Predictions of a model fitted to DFT:

Calculations on K2ZrSb2Se6 (C2/m) with ML-r2SCAN+SOC yield a r²SCAN bandgap including SOC of 1.25 eV.
With ML-r2SCAN+SOC, we obtain for Tl3NaBe2F8 (P-3m1) a r²SCAN bandgap including SOC of 4.64 eV.
With ML-r2SCAN+SOC, we obtain for YGa2TaO7 (Imma) a r²SCAN bandgap including SOC of 3.68 eV.
With ML-r2SCAN+SOC, we obtain for C2H9N5S7 (P-1) a r²SCAN bandgap including SOC of 2.44 eV.
With ML-r2SCAN+SOC, we obtain for BaCa2TlF9 (C2/c) a r²SCAN bandgap including SOC of 3.99 eV.
Calculations on CsRb2Hg3Br9 (P63/mmc) with ML-r2SCAN+SOC yield a r²SCAN bandgap including SOC of 1.65 eV.
With ML-r2SCAN+SOC, we obtain for BaMn2Se3 (P-3m1) a r²SCAN bandgap including SOC of 1.39 eV.
With ML-r2SCAN+SOC, we obtain for Gd15AcBi16O48 (R3) a r²SCAN bandgap including SOC of 2.81 eV.
With ML-r2SCAN+SOC, we obtain for Pb3PoS8 (R-3m) a r²SCAN bandgap including SOC of 0.40 eV.
With ML-r2SCAN+SOC, we obtain for K2CuVSe4 (Fddd) a r²SCAN bandgap including SOC of 1.12 eV.
With ML-r2SCAN+SOC, we obtain for SrYAsO (P63mc) a r²SCAN bandgap including SOC of 1.32 eV.
Calculations on LaAcH6 (R-3m) with ML-r2SCAN+SOC yield a r²SCAN bandgap including SOC of 0.48 eV.
With ML-r2SCAN+SOC, we obtain for ordered Cs0.4Rb0.4Li0.2F (P4bm) a r²SCAN bandgap including SOC of 6.25 eV.
Calculations on TlScIn2Br6 (R-3) with ML-r2SCAN+SOC yield a r²SCAN bandgap including SOC of 2.62 eV.
Calculations on CuSi4ONH7Cl (C2/m) with ML-r2SCAN+SOC yield a r²SCAN bandgap including SOC of 2.95 eV.
Calculations on Na2Pb(OH)6 (P21/c) with ML-r2SCAN+SOC yield a r²SCAN bandgap including SOC of 2.90 eV.
Calculations on Cs3La2(NH2)9 (C2/m) with ML-r2SCAN+SOC yield a r²SCAN bandgap including SOC of 3.02 eV.
With ML-r2SCAN+SOC, we obtain for C8H20N10Fe (P21/c) a r²SCAN bandgap including SOC of 3.13 eV.
With ML-r2SCAN+SOC, we obtain for ordered Mg0.5Zn0.5F2 (P2) a r²SCAN bandgap including SOC of 5.59 eV.
Calculations on Pa2O4S (R-3m) with ML-r2SCAN+SOC yield a r²SCAN bandgap including SOC of 1.31 eV.
With ML-r2SCAN+SOC, we obtain for Fr2Ga2Sb2O7 (P-3m1) a r²SCAN bandgap including SOC of 3.93 eV.
Calculations on LiLuF4 (P21/c) with ML-r2SCAN+SOC yield a r²SCAN bandgap including SOC of 7.80 eV.
Calculations on ordered K3Te2I4.5Cl6.5 (C2/m) with ML-r2SCAN+SOC yield a r²SCAN bandgap including SOC of 1.71 eV.
Calculations on KCa2Cl5 (I4/mcm) with ML-r2SCAN+SOC yield a r²SCAN bandgap including SOC of 5.69 eV.
With ML-r2SCAN+SOC, we obtain for Ba3Ac2WO9 (P-3m1) a r²SCAN bandgap including SOC of 2.90 eV.
With ML-r2SCAN+SOC, we obtain for RaAl2Si2O8 (P-3c1) a r²SCAN bandgap including SOC of 5.29 eV.
With ML-r2SCAN+SOC, we obtain for C8H18Cu3N12O6S2 (P-1) a r²SCAN bandgap including SOC of 1.23 eV.
With ML-r2SCAN+SOC, we obtain for RbGe4O3SeF9 (P21/c) a r²SCAN bandgap including SOC of 4.06 eV.
Calculations on B30H20Zn3P14S12 (P-1) with ML-r2SCAN+SOC yield a r²SCAN bandgap including SOC of 2.49 eV.
Calculations on Sr4Pd4O11 (P1) with ML-r2SCAN+SOC yield a r²SCAN bandgap including SOC of 0.88 eV.
Calculations on Rb4CuZnAs2 (C2/m) with ML-r2SCAN+SOC yield a r²SCAN bandgap including SOC of 0.84 eV.
Calculations on Cd3HgSb2BrCl2 (Cc) with ML-r2SCAN+SOC yield a r²SCAN bandgap including SOC of 0.83 eV.